Output of a DFT surrogate

compound; symmetry; theory; atomization energy per atom [eV/atom]
Se₂Zn₇; R3̄m, no. 166; ML-r2SCAN; 1.89